A fitted model's guesses for known or invented materials.

With ML-r2SCAN with hybrid band edges, we obtain for a-Ti2Ta2O9 in contact with GaAs (remark: a learned potential made the glass; this method failed a lab check) an electron tunneling barrier of 0.9 eV. With ML-r2SCAN with hybrid band edges, we obtain for amorphous Ti0.5Zr0.5O1.71N0.19 on GaAs (remark: a learned potential made the glass; this method failed a lab check) an electron tunneling barrier of 0.7 eV. With ML-r2SCAN with hybrid band edges, we obtain for a-Ta0.9La0.1O2.4 in contact with InAlAs2 (remark: a learned potential made the glass; this method failed a lab check) an electron tunneling barrier of 1.0 eV. Calculations on amorphous Nb0.7Hf0.3O2.35 on GaN with ML-r2SCAN with hybrid band edges (remark: a learned potential made the glass; this method failed a lab check) yield an electron tunneling barrier of 0.9 eV. Calculations on a-La0.9Ba0.1O1.05N0.26 in contact with 4H-SiC with ML-r2SCAN with hybrid band edges (remark: a learned potential made the glass; this method failed a lab check) yield an electron tunneling barrier of -0.4 eV. With ML-r2SCAN with hybrid band edges, we obtain for a-B0.5Ti0.5O1.07N0.46 in contact with GaN (remark: a learned potential made the glass; this method failed a lab check) an electron tunneling barrier of 1.0 eV. With ML-r2SCAN with hybrid band edges, we obtain for a-Zr0.9Hf0.1Se2 in contact with GaN (remark: a learned potential made the glass; this method failed a lab check) an electron tunneling barrier of 0.7 eV. Calculations on a-Pr0.8Tm0.2O1.5 in contact with GaAs with ML-r2SCAN with hybrid band edges (remark: a learned potential made the glass; this method failed a lab check; 4f levels left out) yield an electron tunneling barrier of 1.8 eV. With ML-r2SCAN with hybrid band edges, we obtain for a-Sc0.6Sm0.4O1.5 in contact with Ga2AsP (remark: a learned potential made the glass; this method failed a lab check; 4f levels left out) an electron tunneling barrier of 1.5 eV. With ML-r2SCAN with hybrid band edges, we obtain for a-Al0.8Zr0.2O1.37N0.15 in contact with GaN (remark: a learned potential made the glass; this method failed a lab check) an electron tunneling barrier of 2.1 eV. Calculations on a-Al0.7Hf0.3O1.2N0.3 in contact with MoSe2 monolayer with ML-r2SCAN with hybrid band edges (remark: a learned potential made the glass; this method failed a lab check) yield an electron tunneling barrier of 1.7 eV. With ML-r2SCAN with hybrid band edges, we obtain for a-P0.8Be0.2O2.2 in contact with GaAs (remark: a learned potential made the glass; this method failed a lab check) an electron tunneling barrier of 4.1 eV. Calculations on a-Si0.6B0.4O1.8 in contact with 4H-SiC with ML-r2SCAN with hybrid band edges (remark: a learned potential made the glass; this method failed a lab check) yield an electron tunneling barrier of 3.5 eV. With ML-r2SCAN with hybrid band edges, we obtain for a-Hf0.9Si0.1O2 in contact with 4H-SiC (remark: a learned potential made the glass; this method failed a lab check) an electron tunneling barrier of 1.1 eV. With ML-r2SCAN with hybrid band edges, we obtain for a-Ga0.6Ca0.4O1.11N0.12 in contact with InGaAs2 (remark: a learned potential made the glass; this method failed a lab check) an electron tunneling barrier of 1.5 eV. With ML-r2SCAN with hybrid band edges, we obtain for a-Al0.7La0.3O1.5 in contact with 4H-SiC (remark: a learned potential made the glass; this method failed a lab check) an electron tunneling barrier of 1.0 eV. Calculations on a-Ho0.9Ge0.1O1.55 in contact with GaN with ML-r2SCAN with hybrid band edges (remark: a learned potential made the glass; this method failed a lab check; 4f levels left out) yield an electron tunneling barrier of 1.4 eV. Calculations on a-CaZnO2 in contact with GaN with ML-r2SCAN with hybrid band edges (remark: a learned potential made the glass; this method failed a lab check) yield an electron tunneling barrier of 0.2 eV. With ML-r2SCAN with hybrid band edges, we obtain for a-Hf2La2O7 in contact with GaN (remark: a learned potential made the glass; this method failed a lab check) an electron tunneling barrier of 1.8 eV. With ML-r2SCAN with hybrid band edges, we obtain for a-Ca0.7Nb0.3O1.45 in contact with GaN (remark: a learned potential made the glass; this method failed a lab check) an electron tunneling barrier of 1.4 eV. Calculations on amorphous Y2Ra2O5 on 4H-SiC with ML-r2SCAN with hybrid band edges (remark: a learned potential made the glass; this method failed a lab check) yield an electron tunneling barrier of -0.4 eV. Calculations on a-Lu0.9Y0.1O1.5 in contact with SiGe3 with ML-r2SCAN with hybrid band edges (remark: a learned potential made the glass; this method failed a lab check) yield an electron tunneling barrier of 2.4 eV. Calculations on a-Tb0.7La0.3O1.5 in contact with Si with ML-r2SCAN with hybrid band edges (remark: a learned potential made the glass; this method failed a lab check; 4f levels left out) yield an electron tunneling barrier of 1.6 eV. With ML-r2SCAN with hybrid band edges, we obtain for amorphous Pr0.6P0.4O1.5 on GaN (remark: a learned potential made the glass; this method failed a lab check; 4f levels left out) an electron tunneling barrier of 2.7 eV.